All values below are estimates from a machine-learned model of what the named method would give, not calculations or measurements. Some random noise has been added.

For a F_Ge-Y_Ge pair in zinc-blende SiGe (atomically ordered alloy), the association energy (neutral defects, energy cost of separating the pair) at the surrogate HSE06 hybrid DFT level of theory is 3.6 eV.
For the capture energy (drop in energy on adding one neutral interstitial to the neutral cluster) for diamond-cubic germanium containing the Zn interstitial attached to a dopant-vacancy complex of composition In2V, the surrogate HSE06 hybrid DFT value is 2.67 eV.
At the surrogate r2SCAN meta-GGA level, the segregation energy (final minus initial energy as the dopant leaves the semiconductor interior for the best interface site) for NbIr on Si (110) with one Ge atom in place of a host Si atom at the interface (remark: an idealized interface) is about -0.1 eV.
For interstitial Nb adjacent to interstitial Zn in zinc-blende SiGe (chemically ordered alloy), surrogate HSE06 hybrid DFT gives the binding energy (positive if they attract) (between neutral defects) as about 1.0 eV.
Next is the (Si_Sn–Mg_Sn) defect complex in tetragonal SnO, where surrogate HSE06 hybrid DFT puts the pair binding energy for neutral defects (positive = bound) at 0.1 eV.
The binding energy (neutral defects, positive = bound) that surrogate HSE06 hybrid DFT assigns to the (V_Ge + Hf_Ge) complex in Ge (germanium) is about 2.50 eV.
For the dopant-decorated vacancy ZnB2V in α-germanium, the surrogate HSE06 hybrid DFT total binding energy (fully separated minus clustered, neutral charge states throughout) is 1.0 eV.
For the segregation energy (dopant energy at the best interface site minus that inside the semiconductor) of the VSi2/Ge (110) heterointerface hosting B on the Ge sublattice (remark: an idealized interface), surrogate r2SCAN meta-GGA yields -0.26 eV.
